{"compound": "CuZn(110)/β-NaFeO2-type LiGaO2(100)", "method": "ML-r2SCAN+rVV10", "remark": "this method failed a lab check", "ideal work of separation (W_sep) [J m-2]": 1.6}
{"compound": "WNi4 on AlGaSb2(001)", "method": "ML-r2SCAN meta-GGA", "interfacial energy γ [J m-2]": 0.5}
{"compound": "amorphous Si17.1Ca11.7Al10.1O61.1", "method": "ML-r2SCAN+rVV10", "remark": "a learned potential made the glass", "energy of formation [eV per atom]": -3.2}
{"compound": "C6O10I2Sb4", "space_group": "No. 40", "method": "ML-r2SCAN+rVV10", "conduction-band effective mass [m_e]": 2.3}
{"compound": "LiHo2O3", "space_group": "No. 71", "system": "Ho–Li antisite pair, charge: 0", "method": "ML-r2SCAN meta-GGA", "site-exchange energy for two neighboring atoms [eV]": 1.6}
{"compound": "Mg3S2I2", "space_group": "No. 31", "method": "ML-r2SCAN meta-GGA", "optical dielectric constant": 3.7}
{"compound": "amorphous Si15.1La10.9Hf9.1O64.9", "method": "ML-r2SCAN+rVV10", "remark": "a learned potential made the glass", "energy of formation [eV per atom]": -3.4}
{"compound": "amorphous Al89Ba11 oxynitride with 18% N", "method": "ML-r2SCAN with HSE06's shift", "remark": "a learned potential made the glass; this method failed a lab check", "estimated Tauc optical gap [eV]": 4.8}